non-crystalline Si0.62P0.19B0.14Y0.05O2 by ML-r²SCAN+rVV10 (remark: a learned potential made the glass) → density 2.37 g/cm³
CsTaF6 in R-3 by ML-r²SCAN+rVV10 → hole mass 24.9 m_e
Ti (0001)–BeO (11−20) (wurtzite structure) interface by ML-r²SCAN+rVV10 with HSE06 band edges → electron barrier 4.50 eV
Ga6GeSe10 in C2 by ML-r²SCAN+rVV10 → hole mass 2.00 m_e
Y3Ni2AuFe3 in I4/mmm by ML-r²SCAN → estimated band gap 0.00 eV
Ti3NbN4 in P3m1 by ML-r²SCAN → estimated band gap 0.00 eV
CdGeAs2 in I-42d, O incorporated on the As sublattice by ML-r²SCAN+rVV10 with HSE06 band edges (remark: further charges may be stable) → transition level above valence band (0/-1) 0.30 eV
Pt3Sn (111)–ML MoTe2 interface by ML-r²SCAN+rVV10 with HSE06 band edges (remark: this method failed a lab check) → electron barrier 0.67 eV
KPt5 in P6/mmm, (11-20) face by ML-r²SCAN → work function 4.33 eV
Sr3RhC4 in C2/m, (1 1 -1) face by ML-r²SCAN → work function 2.34 eV
CaMg2AsP in P3m1, temp. 300 K by ML-r²SCAN → isotopically pure lattice thermal conductivity 6.2 W/(m K)
CuAu (101)–LaAlO3 (10−14) (rhombohedral perovskite structure) interface by ML-r²SCAN+rVV10 with HSE06 band edges → electron barrier 1.84 eV
HfIrAl in P-1 by ML-PBEsol+SOC → resistivity at 300 K 80 μΩ cm
YAg3PdO4 in P4/nmm by ML-r²SCAN → bulk modulus 123 GPa
SrxCa1−xTiO3 (x = 0.5)/SrxCa1−xHfO3 (x = 0.5) interface on Sr0.5Ca0.5ZrO3(001) by an ML model of a dielectric-dependent hybrid+SOC (remark: this method failed a lab check) → electron barrier from the first layer into the second 2.26 eV
NiTiMoO6 in Cm by ML-r²SCAN+U → bulk modulus 151 GPa
Pb (110)–ML arsenene interface by ML-r²SCAN+rVV10 with HSE06 band edges (remark: this method failed a lab check) → electron barrier 0.57 eV
LiCu3Ge2O6 in C2/m, neutral O vacancy, O-rich by ML-r²SCAN → formation energy 4.45 eV
KNa3Ga4Te6 in C2/m, (1 0 -1) face by ML-r²SCAN+rVV10 → ionization potential 4.50 eV
SrLaBi in I4/mmm by ML-r²SCAN → shear modulus 22.5 GPa
non-crystalline Ta0.8Al0.16Nb0.04O2.34 by ML-r²SCAN+rVV10 (remark: a learned potential made the glass) → density 6.85 g/cm³
AgNbO3/PbTiO3 interface on La0.5Bi0.5ScO3(001) by an ML model of a dielectric-dependent hybrid+SOC (remark: this method failed a lab check) → hole barrier from the first layer into the second -0.26 eV
Ir (001)–ZnGa2O4 (001) (spinel structure) interface by ML-r²SCAN+rVV10 (remark: this method failed a lab check) → work of separation 1.59 J/m²
BeCu on AlAs (001) by ML-r²SCAN → interface energy 1.45 J/m²
RuSi2 in P63/mmc, (10-11) surface by ML-r²SCAN → surface energy 1.43 J/m2
β-Al0.5In0.25Ga1.25O3/β-AlInxGa1−xO3 (x = 0.25) interface on β-Sc0.25In1.75O3(−201) by an ML model of a dielectric-dependent hybrid+SOC (remark: this method failed a lab check) → electron barrier from the first layer into the second 0.28 eV
Ag(111) on Si-ended La2SiO5(010) (X1 oxyorthosilicate structure) by ML-r²SCAN+rVV10 with HSE06 band edges → electron barrier 2.43 eV
MnOsGe in F-43m, (3 3 1) face by ML-r²SCAN → surface energy 1.62 J/m2
SiO2/HfO2 (amorphous, oxide dipole layer with Ba/Sn = 50/50) by ML-r²SCAN (remark: a learned potential made the glass; this method failed a lab check; the HfO2 is largely crystalline) → threshold shift -0.796 V
BiSe2 in C2/m, (0 0 1) face, from the bulk band edges by ML-HSE → ionization potential 5.14 eV
HoIr2Ga3 in P6/mmm by ML-r²SCAN (remark: 4f levels left out) → estimated band gap 0.00 eV
Ca3La12Hf9Se13O26 in P-1, neutral O vacancy, O-rich by ML-r²SCAN → formation energy 6.54 eV